Machine-learning estimates, not calculations

surrogate r2SCAN+rVV10 predicts that P-3m1 Ge2As2Te5(0001) on F-43m ZnSe(111)A has a work of separation (WoS) of 0.31 J m-2. surrogate r2SCAN+rVV10 predicts that a rhombohedral BaTiF6 (10-10)/cubic SrO (100) junction has a work of separation (WoS) of 0.44 J m-2. surrogate r2SCAN+rVV10 gives a cubic CuBr (110)/cubic La2Hf2O7 (110) junction a work of separation (WoS) of 0.48 J m-2. surrogate r2SCAN+rVV10 gives a cubic TbHg (111)/rhombohedral MgAl2Se4 (0001) junction (remark: this method failed a lab check: work of separation) a work of separation (WoS) of 0.95 J m-2. surrogate r2SCAN+rVV10 predicts that an orthorhombic NiB (111)/cubic C (100) junction (remark: this method failed a lab check: work of separation) has a work of separation (WoS) of 3.18 J m-2. surrogate r2SCAN+rVV10 predicts that a cubic LaZn (110)/cubic NiAl (110) junction has a work of separation (WoS) of 2.34 J m-2. surrogate r2SCAN+rVV10 predicts that a cubic SmRh (111)/rhombohedral Ga2O3 (0001) junction (remark: this method failed a lab check: work of separation) has a work of separation (WoS) of 3.29 J m-2. surrogate r2SCAN+rVV10 predicts that a tetragonal TaMoN (001)/cubic RuAl (100) junction has a work of separation (WoS) of 4.89 J m-2. surrogate r2SCAN+rVV10 gives a hexagonal Pm (0001)/monoclinic NdCuS2 (001) junction (remark: this method failed a lab check: work of separation) a work of separation (WoS) of 2.16 J m-2. surrogate r2SCAN+rVV10 gives a tetragonal TaAs (103)/trigonal La2O3 (0001) junction (remark: this method failed a lab check: work of separation) a work of separation (WoS) of 1.15 J m-2. surrogate r2SCAN+rVV10 gives a cubic RuAl (110)/rhombohedral MgPdF6 (0001) junction (remark: this method failed a lab check: work of separation) a work of separation (WoS) of 3.58 J m-2. surrogate r2SCAN+rVV10 gives a rhombohedral LaCuO3 (01-12)/cubic MgPd (111) junction a work of separation (WoS) of 4.75 J m-2. surrogate r2SCAN+rVV10 predicts that a tetragonal TaP (101)/cubic PtSn2 (111) junction has a work of separation (WoS) of 1.7 J m-2. surrogate r2SCAN+rVV10 predicts that a tetragonal FeNi (101)/tetragonal In (101) junction has a work of separation (WoS) of 2.4 J m-2. surrogate r2SCAN+rVV10 gives a tetragonal SrHCl (001)/tetragonal AgGaS2 (101) junction a work of separation (WoS) of 0.25 J m-2. surrogate r2SCAN+rVV10 predicts that a cubic Ac (110)/rhombohedral KYS2 (10-14) junction (remark: this method failed a lab check: work of separation) has a work of separation (WoS) of 0.78 J m-2. surrogate r2SCAN+rVV10 predicts that a rhombohedral HgIn (11-20)/hexagonal Ti2InN (10-10) junction has a work of separation (WoS) of 1.4 J m-2. surrogate r2SCAN+rVV10 gives a cubic Li (100)/cubic Ir (110) junction a work of separation (WoS) of 3.74 J m-2. surrogate r2SCAN+rVV10 predicts that a monoclinic NbAs2 (20-1)/cubic Co2MnSi (111) junction has a work of separation (WoS) of 3.14 J m-2. surrogate r2SCAN+rVV10 gives a monoclinic MoO2 (100)/tetragonal Sr4As2O (101) junction (remark: this method failed a lab check: work of separation) a work of separation (WoS) of 1.48 J m-2. surrogate r2SCAN+rVV10 predicts that a cubic Pd (111)/monoclinic Ga4GeO8 (001) junction (remark: this method failed a lab check: work of separation) has a work of separation (WoS) of 1.46 J m-2. surrogate r2SCAN+rVV10 predicts that P42/mnm TaO2(100) on Pm-3m LaCd(110) has a work of separation (WoS) of 1.45 J m-2. surrogate r2SCAN+rVV10 gives an orthorhombic Nb5B6 (010)/trigonal TiTe2 (0001) junction a work of separation (WoS) of 2.15 J m-2. surrogate r2SCAN+rVV10 predicts that Fm-3m PtIn2(111) on P63/mmc PdTe(10-11) has a work of separation (WoS) of 1.48 J m-2. surrogate r2SCAN+rVV10 gives P4/nmm LaCuOS(001) on Fm-3m NaCl(100) a work of separation (WoS) of 0.78 J m-2. surrogate r2SCAN+rVV10 gives Cmcm ZrSi2(010) on Pbcn W2C(101) a work of separation (WoS) of 4.68 J m-2. surrogate r2SCAN+rVV10 predicts that I222 Ag2BaSnSe4(010) on P-421m BaSe3(100) has a work of separation (WoS) of 0.49 J m-2. surrogate r2SCAN+rVV10 predicts that a monoclinic CuAl (10-1)/orthorhombic Ru5Si3 (100) junction has a work of separation (WoS) of 4.54 J m-2. surrogate r2SCAN+rVV10 gives P6422 TaSi2(10-11) on P63/mmc Sm(0001) a work of separation (WoS) of 3.04 J m-2. surrogate r2SCAN+rVV10 predicts that a monoclinic ZnSiO3 (100)/trigonal Pr2O3 (0001) junction has a work of separation (WoS) of 1.41 J m-2. surrogate r2SCAN+rVV10 gives a cubic CoSi2 (110)/cubic YIr2 (110) junction a work of separation (WoS) of 4.5 J m-2. surrogate r2SCAN+rVV10 gives a trigonal Ni2In3 (10-10)/cubic TmTl (110) junction a work of separation (WoS) of 2.2 J m-2.